Estimates, from a fitted model

# ML-estimated bandgap [electron volts]
KTa0.95P0.05O3: 3.55
Tl2Te0.9C0.1S3: 1.66
Cs3Al3Ge7Se20: 2.34
PbSn6Te10 (space group P3_221, #154): 0.33
SnHf0.7Ti0.3Te3: 0.22
Sn0.47Ge0.53Se: 0.95
Ca(SO3)2·2H2O: 7.77
Cd0.16Mn0.84Ga2Se4: 2.48
B6P0.6As0.4 (space group R-3m): 3.31
Sn2SbS1.2Se0.8I3: 1.56
CaMgGe2O6: 5.44
Ba2Cu0.04Ni0.96WO6: 3.07
HYP4O12: 7.98
Ca4Ti3Se10: 0.50
Rb2NaVSe4: 1.72
B2Au3S: 1.49
In0.66C0.34N: 2.45
Mg2.97Ag0.03Sb2: 0.87
K2Dy4Re2CO13: 2.08
HoCr0.2Fe0.8O3 (space group Pnma, #62): 2.00
Y2Be2SiSe7: 2.41
MgNdRbSe3: 2.77
Cs2CrGa3S7: 2.30
CdSc2S3.63Se0.37: 2.19